| formula | symmetry | theory | DOS at E$_F$ [per eV per atom] |
|---|---|---|---|
| tetragonal CaIrRuAl$_2$ | #119 | ML-r2SCAN | 0.517 |
| tetragonal HfTiPtAu | #99 | ML-r2SCAN | 0.510 |
| trigonal SrMg$_3$MnCuSn | #156 | ML-r2SCAN | 0.331 |
| hexagonal HfMn$_3$S$_6$ | #182 | ML-r2SCAN | 0.371 |
| cubic Ir$_2$AgAu | #216 | ML-r2SCAN | 0.590 |
| hexagonal LaMgGa$_4$ | #191 | ML-r2SCAN | 0.323 |
| Sc3Au2Ge4 | C2/m | ML-r2SCAN | 0.393 |
| orthorhombic Y$_3$Mg$_2$Rh$_3$ | #63 | ML-r2SCAN | 0.467 |
| tetragonal La$_8$Ge$_3$PS$_4$ | #123 | ML-r2SCAN+rVV10 | 0.228 |
| hexagonal PdPt$_3$Pb$_4$ | #189 | ML-r2SCAN | 0.418 |
| orthorhombic La$_2$VZn$_2$Ni$_3$ | #65 | ML-r2SCAN | 0.704 |
| cubic Hf$_5$Zr$_5$Sn$_3$Sb$_3$ | #225 | ML-r2SCAN | 0.571 |
| orthorhombic V$_2$Nb$_5$Ru | #55 | ML-r2SCAN | 0.97 |
| ScAl18Ga46Rh5 | Fmmm | ML-r2SCAN | 0.288 |
| orthorhombic ThSn | #62 | ML-r2SCAN | 0.502 |
| orthorhombic Y$_2$Co$_3$Pt | #69 | ML-r2SCAN | 0.383 |
| orthorhombic CeUGe$_4$Ru$_2$C$_2$ | #55 | ML-r2SCAN | 0.488 |
| orthorhombic Sr$_5$Au$_6$ | #71 | ML-r2SCAN | 0.547 |
| tetragonal RhCu$_9$Ag$_2$ | #123 | ML-r2SCAN | 0.360 |
| orthorhombic La$_3$FeGe$_2$ | #62 | ML-r2SCAN | 0.451 |
| monoclinic Dy$_3$Rh$_7$Si$_4$ | #12 | ML-r2SCAN | 0.379 |
| cubic Ca$_5$Ru$_3$Ga$_2$ | #199 | ML-r2SCAN | 0.528 |
| monoclinic Sr$_2$PdP | #11 | ML-r2SCAN+rVV10 | 0.603 |
| tetragonal Be$_8$Cr$_9$Co$_3$B$_4$ | #99 | ML-r2SCAN | 0.329 |
| hexagonal Sc$_3$AgIn$_3$Si$_2$ | #189 | ML-r2SCAN | 0.549 |
| Sc16Co4Rh3Au9 | F222 | ML-r2SCAN | 0.511 |
| orthorhombic Pt$_5$Al | #65 | ML-r2SCAN | 0.81 |
| tetragonal Ba$_4$Mg | #139 | ML-r2SCAN | 0.85 |
| orthorhombic Sr$_3$NaAg$_2$ | #26 | ML-r2SCAN | 0.654 |
| tetragonal CaCu$_4$Sn$_2$ | #140 | ML-r2SCAN | 0.263 |
| Ti14Si5Ge7Ir24 | I4/mmm | ML-r2SCAN | 0.340 |
| tetragonal Zr$_{12}$AlRu$_2$W$_2$Au$_2$ | #123 | ML-r2SCAN | 0.83 |